* tetragonal FeMg3 (#139): ML-r2SCAN energy of zero-point lattice vibrations 38.6 meV atom⁻¹